Learned estimates of DFT results for materials that may not exist (not first-principles results):

We ran ML-DFT-HSE06 on Li on Zn's site in CuZn2AlTe4 in I-42m (remark: further charges may be stable) and found that its transition level above valence band (0/-1) is 0.05 eV.

We ran ML-r2SCAN+rVV10 on the Zr-Pt compound ZrPt₂ in Immm and found that its bulk modulus is 214 GPa.